ML-r²SCAN predicts that the Ba3 O9 Sn1 Tc2 (01-11) surface (P-3m1) (from the bulk band edges) has an ionization potential (IP) of 3.7 eV.
ML-r2SCAN+rVV10 gives a (110)-oriented surface of bismuth disulfide (BiS2) (C2/m) (from the bulk band edges) an ionization potential (IP) of 5.2 eV.